# Output of a DFT surrogate for materials that may not exist

Pd4Al (Fdd2) by ML-DFT-r2SCAN → imaginary part of the interband dielectric function at 0.75 eV 53
BaCaGa2Si9Ni4Ge (P42/nnm) by ML-DFT-r2SCAN → imaginary part of the interband dielectric function at 0.75 eV 42
MoPd₆Pt intermetallic (Amm2) by ML-DFT-r2SCAN → imaginary part of the interband dielectric function at 0.75 eV 94
Ba₂IrCu₃Ga₄ intermetallic (P4̄m2) by ML-DFT-r2SCAN → imaginary part of the interband dielectric function at 0.75 eV 50
HgTeC₂ (P4/mmm) by ML-r2SCAN+rVV10 → imaginary part of the interband dielectric function at 0.75 eV 7
calcium rhodium germanide CaRh₂Ge (Pnma) by ML-DFT-r2SCAN → imaginary part of the interband dielectric function at 0.75 eV 38
Ti2Ni3OsPt3Rh2 (P4/mmm) by ML-DFT-r2SCAN → imaginary part of the interband dielectric function at 0.75 eV 49
Zr₅Al intermetallic (Cmmm) by ML-DFT-r2SCAN → imaginary part of the interband dielectric function at 0.75 eV 66
SrLa9Co3Sb13 (R3) by ML-r2SCAN+rVV10 → imaginary part of the interband dielectric function at 0.75 eV 17
InSi₂PtRh (P3̄1m) by ML-DFT-r2SCAN → imaginary part of the interband dielectric function at 0.75 eV 25
Sc₃Ru₄Sn₄ intermetallic (I4̄3m) by ML-DFT-r2SCAN → imaginary part of the interband dielectric function at 0.75 eV 29
MnNi2Sb2 (I4/mmm) by ML-DFT-r2SCAN → imaginary part of the interband dielectric function at 0.75 eV 37
Sc₂Mg₂Ni intermetallic (I4/mmm) by ML-DFT-r2SCAN → imaginary part of the interband dielectric function at 0.75 eV 44
CaSr₃Nb₈ intermetallic (P3m1) by ML-DFT-r2SCAN → imaginary part of the interband dielectric function at 0.75 eV 60
gallium zirconium nitride GaZr₄N₃ (P6₃/mmc) by ML-DFT-r2SCAN → imaginary part of the interband dielectric function at 0.75 eV 54
TiIr₂Ni₆ intermetallic (Immm) by ML-DFT-r2SCAN → imaginary part of the interband dielectric function at 0.75 eV 83
La₂Mg₄GaAl intermetallic (P4/mmm) by ML-DFT-r2SCAN → imaginary part of the interband dielectric function at 0.75 eV 40
Al2TaIr3 (Immm) by ML-DFT-r2SCAN → imaginary part of the interband dielectric function at 0.75 eV 20
CoRhFeAl (F-43m) by ML-DFT-r2SCAN → imaginary part of the interband dielectric function at 0.75 eV 6
CuPd5Al (P4/mmm) by ML-DFT-r2SCAN → imaginary part of the interband dielectric function at 0.75 eV 40
La₃Zn₂Pt₃ intermetallic (Cmcm) by ML-DFT-r2SCAN → imaginary part of the interband dielectric function at 0.75 eV 58
Mg24Zr5Ga15Pd36 (P4/mmm) by ML-DFT-r2SCAN → imaginary part of the interband dielectric function at 0.75 eV 55
Mn₃Zn₈In₁₅Ga₄ intermetallic (P4/mmm) by ML-DFT-r2SCAN → imaginary part of the interband dielectric function at 0.75 eV 104
ZnZrRh₂ intermetallic (P6̄2m) by ML-DFT-r2SCAN → imaginary part of the interband dielectric function at 0.75 eV 43